Formula	Symmetry	System	Theory	Remark	Result
Zn2Co2Ni15Sn	P4/mmm, no. 123	-	ML-DFT (r2SCAN)	-	bulk modulus 198 GPa
a-SiO2/(Ti,U)Ox/a-HfO2 (Ti:U = 50:50 in the interlayer)	-	-	ML-DFT (r2SCAN)	a learned potential made the glass; this method failed a lab check; the HfO2 is largely crystalline	threshold shift -0.208 V
amorphous Se26S74	-	-	an ML model of a learned potential	-	density 2.54 g/cm³
SnSe2 (tin diselenide)	Fdd2, no. 43	(210) slab	an ML model of the study of adsorption in HSE06 (starting from r2SCAN+rVV10's structures)	-	adsorption energy of CO by HSE06 -0.15 eV
Al2GaSiGe2As3O15	P1	(010) surface	ML-DFT (r2SCAN)	-	adsorption energy of O by r2SCAN 2.77 eV
Rh alloyed with Ti (T = 600 K)	-	-	ML-DFT (r2SCAN)	-	free energy of segregation to grain boundaries -0.16 eV
a-Ge64Te36	-	-	ML-r2SCAN+D3	a learned potential made the glass	estimated gap without tail states 1.05 eV
TiLu2C2	C2/c, no. 15	-	ML-r2SCAN, quasi-harmonic to first order	-	mean linear thermal expansion at 300 K by r2SCAN 6.4 10⁻⁶/K
AlGaN (18.75% Al)/Mg0.0625Cd0.25Zn0.6875O heterostructure, (0001) orientation, at the in-plane lattice constant of GaN	-	-	ML-HSE06 + SOC	this method failed a lab check	hole barrier from the first layer into the second -0.28 eV
film of YPt3 on GaP(001)	-	-	ML-r2SCAN with HSE06 band edges	this method failed a lab check	electron barrier 1.15 eV
Tm6Al8Ru3Au6	P-6m2, no. 187	-	ML-DFT (r2SCAN)	4f levels left out	estimated band gap 0.00 eV
amorphous 43.9Al2O3–56.1MgO (mol%)	-	-	ML-DFT (r2SCAN)	a learned potential made the glass	static dielectric constant 8.8
film of AuAl2 on ZnO(10-10)	-	-	ML-DFT (r2SCAN)	-	interface energy -1.86 J/m²
CuPd(110)/V2C(111) interface	-	-	ML-r2SCAN+rVV10	this method failed a lab check	work of separation 3.55 J/m²
Ba2PtC4	P-1, no. 2	-	ML-DFT (r2SCAN)	-	estimated band gap 0.31 eV
Pr3Zr2Pa3OsO18	P-1, no. 2	-	ML-DFT (r2SCAN)	4f levels left out	estimated band gap 0.67 eV
Ti5Ge2Si3	R-3m	Ge and Ti on each other's sites, charge: 0	ML-DFT (r2SCAN)	-	energy to exchange two nearby atoms 3.39 eV
Rb3YSb2Te6	C2/m, no. 12	-	ML-r2SCAN+rVV10	-	mean electron effective mass 0.38 electron masses
Li2Te (lithium telluride)	Fm-3m, no. 225	-	ML-r2SCAN and r2SCAN+rVV10	-	static dielectric constant 7.6
a-Si0.66Al0.34O0.934N0.597	-	-	an ML model of a learned potential	-	density 2.74 g/cm³
TiO2(110) [P4_2/mnm]/tetragonal MnAl(201) interface	-	-	ML-r2SCAN+rVV10	this method failed a lab check	work of separation 1.50 J/m²
Hf2Mn3Ni2Ir3	Pm	Mn and Ir on each other's sites, charge: 0	ML-DFT (r2SCAN)	-	energy to exchange two nearby atoms 0.27 eV
amorphous 58.5SiO2–30.8SnO2–8.2MgO–2.6In2O3 (mol%)	-	-	ML-r2SCAN+rVV10	a learned potential made the glass	density 3.76 g/cm³
Na3Ga9Se2S13	P-6, no. 174	-	ML-DFT (r2SCAN)	-	shear modulus 16.5 GPa